Estimates for ideal, clean interfaces

| formula | method | work of separation [J/m²] |
|---|---|---|
| ZrC(100)/Al(110) junction | surrogate r²SCAN+rVV10 | 2.4 |